Estimates for ideal, clean interfaces

SrCaSi (001) [Pnma] with a PtCoO₂ (0001) [R3̄m] overlayer
functional: ML-predicted r²SCAN+rVV10
remark: this method failed a lab check: work of separation
work per unit area to separate the interface into two free surfaces: 4.09 J/m2